ML-r2SCAN meta-GGA gives Ca6Y2Hf2P3Ir10 (P42/n, tetragonal) a ρλ product along the best axis of 18.0 ×10⁻¹⁶ Ω m².